Machine-learning estimates, not calculations

Formula  Method  Remark  Work per unit area to separate the interface into two free surfaces [J/m2]
ZrSi2-type HfGe₂(001) on top of tetragonal CuAl₂(101)  ML-predicted r²SCAN+rVV10  -  2.05
cubic Mo₃Ga(111) on top of α-ThSiO₄(100)  ML-predicted r²SCAN+rVV10  this method failed a lab check: work of separation  1.57